Properties of K₃Ta₂Cr₂NO₁₄
ML-estimated band gap: 2.1 eV
By comparison, the ML-estimated band gap energy of Cs₀.₉Rb₀.₁Cl is 8.09 eV.
The room-temperature ML-estimated band gap of Pt₀.₂Pd₀.₈Se₂ comes to 0.77 eV.